Calculated results with some random noise added

1. diamond cubic Si, Pt_Si-In_Si pair: approximate HSE06 hybrid DFT binding energy (positive if they attract) (In_Si(-1) + Pt_Si(+1) → In_Si–Pt_Si(0)) 1.1 eV